Estimated by a model fitted to DFT

compound & symmetry & system & functional & remark & result \\
\hline
tetragonal ZrO2 & - & interstitial Fe carrying total charge 0 & estimated r2SCAN & - & migration barrier 1.39 eV \\
α-Al2O3 & R-3c & complex of a B atom occupying an Al site and a missing Al atom & ML-HSE06 & - & energy lowering upon pairing, B_Al(0) + v_Al(-2) → B_Al–v_Al(-2) 0.95 eV \\
ferroelectric orthorhombic HfO2 & - & Lu substituting for Hf and F occupying one O site side by side & ML-predicted HSE06 & - & association energy for F_O(-1) + Lu_Hf(-1) → F_O–Lu_Hf(-2) 0.22 eV \\
4H-SiC & P63mc & Pd on Si's site next to interstitial vanadium (V, which isn't a vacancy) & ML-HSE06 hybrid DFT & - & pair binding energy ($\mathrm{Pd_{Si}}$[-] + $\mathrm{vanadium_{i}}$[+] -> ($\mathrm{Pd_{Si}}$–$\mathrm{vanadium_{i}}$)[0], positive means attraction) 2.2 eV \\
C & Fd-3m & C_i interstitial beside Ti replacing a C atom & ML-predicted HSE06 & - & binding energy of the complex formed via Ti_C(0) + C_i(0) → Ti_C–C_i(0) 2.56 eV \\
wurtzite GaN & - & 1NN complex of interstitial Co with an extra N atom between lattice sites & estimated HSE06 & shallow levels aren't counted & position of the +3/+2 level above the VBM 0.6 eV \\
Hf0.5Zr0.5O2 in hafnia's polar orthorhombic form, with Hf and Zr in alternate (001) planes & - & nearest-neighbour pair of Ta on the Hf sublattice and a single In atom replacing Zr & ML-predicted HSE06 & shallow levels aren't counted & transition level above valence band (+1/0) 0.51 eV \\